Machine-learning estimates, not calculations

compound & functional & remark & work of separation [J/m²] \\
\hline
LaRh(010)/MgAg(110) stack & ML-estimated r²SCAN+rVV10 & - & 1.46 \\
Mo$_{2}$N(101)/PtGe$_{2}$(110) stack & ML-estimated r²SCAN+rVV10 & - & 3.85 \\
Mo$_{3}$Ge(110)/TiAl$_{3}$(112) stack & ML-estimated r²SCAN+rVV10 & - & 4.1 \\
Fm-3m Pt(100) on P-3m1 Co2AlSi2(01-11) & ML-estimated r²SCAN+rVV10 & - & 5.06 \\
P63/mmc Sm(0001) on Cmcm YGe(001) & ML-estimated r²SCAN+rVV10 & - & 2 \\
Ti$_{3}$InN(100)/CrSi$_{2}$(10-10) stack & ML-estimated r²SCAN+rVV10 & this method failed a lab check: work of separation & 3.94 \\
ScRh$_{3}$(110)/CaF$_{2}$(111) stack & ML-estimated r²SCAN+rVV10 & this method failed a lab check: work of separation & 0.73 \\
F-43m SiC(111)B on I41/amd CaCrO4(110) & ML-estimated r²SCAN+rVV10 & - & 1.53 \\
Pd(100)/LaMg$_{3}$(100) stack & ML-estimated r²SCAN+rVV10 & - & 3.9 \\
Fm-3m ThGe(100) on I4/mmm Pt2Si(100) & ML-estimated r²SCAN+rVV10 & - & 2.59 \\
YAg(100)/Ti$_{3}$AlC(110) stack & ML-estimated r²SCAN+rVV10 & - & 3.25 \\
Li(111)/FeAl$_{3}$Si$_{2}$(110) stack & ML-estimated r²SCAN+rVV10 & - & 1.83 \\